Estimated by a model fitted to DFT

1. film of HfB2(10-11) on InSb(100): surrogate r2SCAN+rVV10 (remark: this method failed a lab check: work of separation) work of separation W_sep 1.99 J m⁻²
2. film of Hf2Ge(112) on TbHg(111): surrogate r2SCAN+rVV10 work of separation W_sep 3.19 J m⁻²
3. film of Nb(100) on Nb4O5(101): surrogate r2SCAN+rVV10 work of separation W_sep 3.15 J m⁻²
4. film of W2B(001) on NdPt2(100): surrogate r2SCAN+rVV10 work of separation W_sep 4.57 J m⁻²
5. film of LaGaO3(100) on AlInP2(100) [zincblende (110)]: surrogate r2SCAN+rVV10 work of separation W_sep 2.04 J m⁻²
6. film of YRh2(111) on Be(10-10): surrogate r2SCAN+rVV10 work of separation W_sep 3.34 J m⁻²
7. film of YSe(100) on LaPt2(100): surrogate r2SCAN+rVV10 work of separation W_sep 2.01 J m⁻²
8. film of Cu3Au(110) on Zr5Te4(100): surrogate r2SCAN+rVV10 work of separation W_sep 1.29 J m⁻²
9. Pm-3m HfRu(110) on P63/mmc MnSb(10-10): surrogate r2SCAN+rVV10 work of separation W_sep 2.63 J m⁻²
10. I41/a CaWO4(112) on I-42m Cu2ZnGeSe4(101): surrogate r2SCAN+rVV10 work of separation W_sep 0.52 J m⁻²
11. film of TiAl3(112) on Cu(111): surrogate r2SCAN+rVV10 work of separation W_sep 3.19 J m⁻²
12. Pm-3m HoTl(111) on P42/mnm TiO2(100): surrogate r2SCAN+rVV10 (remark: this method failed a lab check: work of separation) work of separation W_sep 2.23 J m⁻²
13. film of CaWO4(101) on monoclinic BiVO4(11-1): surrogate r2SCAN+rVV10 work of separation W_sep 1.49 J m⁻²
14. film of Nb2B3(010) on Bi2Ru2O7(100): surrogate r2SCAN+rVV10 work of separation W_sep 3.62 J m⁻²
15. film of Cu(111) on RhTe(10-11): surrogate r2SCAN+rVV10 work of separation W_sep 2.26 J m⁻²
16. film of Ga(001) on CuGaS2(110): surrogate r2SCAN+rVV10 (remark: this method failed a lab check: work of separation) work of separation W_sep 0.64 J m⁻²
17. film of cubic HfO2(110) on LiZnN(110): surrogate r2SCAN+rVV10 work of separation W_sep 3.07 J m⁻²
18. film of NaF(100) on LuNiSb(100): surrogate r2SCAN+rVV10 work of separation W_sep 0.54 J m⁻²
19. Fm-3m Co2FeSi(111) on Pm-3n W(111): surrogate r2SCAN+rVV10 work of separation W_sep 6.27 J m⁻²
20. film of Ti3AlN(110) on PtGe(101): surrogate r2SCAN+rVV10 work of separation W_sep 4.27 J m⁻²
21. film of Pt2Si(101) on Ba2HfS4(001): surrogate r2SCAN+rVV10 (remark: this method failed a lab check: work of separation) work of separation W_sep 1.04 J m⁻²
22. Fm-3m Ni(100) on Pbcn MgNb2O6(010): surrogate r2SCAN+rVV10 (remark: this method failed a lab check: work of separation) work of separation W_sep 1.75 J m⁻²
23. film of Nb4AlC3(0001) on Pd3Te2(010): surrogate r2SCAN+rVV10 work of separation W_sep 3.32 J m⁻²
24. film of IrSi(101) on Ru(0001): surrogate r2SCAN+rVV10 work of separation W_sep 4.33 J m⁻²
25. film of WSi2(110) on YPt2(111): surrogate r2SCAN+rVV10 work of separation W_sep 3.86 J m⁻²
26. film of AgGaS2(101) on MgO2H2(0001): surrogate r2SCAN+rVV10 work of separation W_sep 0.27 J m⁻²
27. film of Mo5Si3(110) on TiSe(10-10): surrogate r2SCAN+rVV10 work of separation W_sep 2.58 J m⁻²
28. film of Nb3Ge(111) on wurtzite CuI(10-10): surrogate r2SCAN+rVV10 (remark: this method failed a lab check: work of separation) work of separation W_sep 2.03 J m⁻²
29. Ni(111) on B-ended MoB2(0001): surrogate r2SCAN+rVV10 (remark: this method has passed no lab check, and failed one on pairs that react) work of separation W_sep 4.54 J m⁻²
30. film of monoclinic MoO2(010) on ThOSe(001): surrogate r2SCAN+rVV10 (remark: this method failed a lab check: work of separation) work of separation W_sep 0.33 J m⁻²
31. film of MnIr(112) on Ca2Nb2O7(110): surrogate r2SCAN+rVV10 (remark: this method failed a lab check: work of separation) work of separation W_sep 1.37 J m⁻²
32. film of PrH2(110) on K2Te(111): surrogate r2SCAN+rVV10 (remark: this method failed a lab check: work of separation) work of separation W_sep 0.39 J m⁻²